These calculated values have been blurred a little, so none is exact

compound & space group & system & method & remark & result \\
\hline
2H-MoS2 & P63/mmc & Se on S's site next to Ti on Mo's site & approximate HSE06 hybrid DFT & - & E$_{b}$ for $\mathrm{Se_{S}}^{×}$ + $\mathrm{Ti_{Mo}}$′ → ($\mathrm{Se_{S}}$-$\mathrm{Ti_{Mo}}$)′ (positive means attraction) -0.57 eV \\
silicon & - & $\mathrm{P_{Si}}$–$\mathrm{P_{Si}}$ & approximate HSE06 hybrid DFT & - & E$_{b}$ for $\mathrm{P_{Si}}^{•}$ + $\mathrm{P_{Si}}^{•}$ → ($\mathrm{P_{Si}}$-$\mathrm{P_{Si}}$)$^{••}$ (positive means attraction) -1.25 eV \\
HfZrO4 & Pc & Si on Hf's site next to interstitial O, an ordered alloy & approximate HSE06 hybrid DFT & - & E$_{b}$ for $\mathrm{Si_{Hf}}^{×}$ + $\mathrm{O_{i}}$′′ → ($\mathrm{Si_{Hf}}$-$\mathrm{O_{i}}$)′′ (positive means attraction) 0.57 eV \\
α-aluminium oxide & R-3c, rhombohedral & $\mathrm{Cu_{i}}$–$\mathrm{C_{O}}$ & approximate HSE06 hybrid DFT & C_O–Cu_i(+5) can rearrange into a lower defect; C_O–Cu_i(+5) may not be converged; the host may rearrange around C_O–Cu_i(+5); a level of C_O–Cu_i may be missing & E$_{b}$ for $\mathrm{C_{O}}^{•••}$ + $\mathrm{Cu_{i}}^{••}$ → ($\mathrm{C_{O}}$-$\mathrm{Cu_{i}}$)$^{•••••}$ (positive means attraction) -0.39 eV \\
gallium(III) arsenide & - & $\mathrm{H_{i}}$–$\mathrm{O_{As}}$ & approximate HSE06 hybrid DFT & - & E$_{b}$ for neutral pair from neutral constituents (positive means attraction) 2.95 eV \\
zircon-type hafnium orthosilicate & - & $\mathrm{Si_{Hf}}$–$\mathrm{B_{Si}}$ & approximate HSE06 hybrid DFT & - & E$_{b}$ for $\mathrm{B_{Si}}^{×}$ + $\mathrm{Si_{Hf}}^{×}$ → ($\mathrm{B_{Si}}$-$\mathrm{Si_{Hf}}$)$^{×}$ (positive means attraction) 1.38 eV \\
alpha-quartz silicon dioxide & - & $\mathrm{F_{i}}$–$\mathrm{Mg_{Si}}$ & approximate HSE06 hybrid DFT & Mg_Si–F_i(-3) may not be converged; Mg_Si–F_i can rearrange into a lower defect; F_i can rearrange into a lower defect & E$_{b}$ for $\mathrm{Mg_{Si}}$′′ + $\mathrm{F_{i}}$′ → ($\mathrm{Mg_{Si}}$-$\mathrm{F_{i}}$)′′′ (positive means attraction) -1.21 eV \\
wurtzite GaN & P63mc & Sn on Ga's site next to interstitial N & approximate HSE06 hybrid DFT & - & E$_{b}$ for neutral pair from neutral constituents (positive means attraction) 0.76 eV \\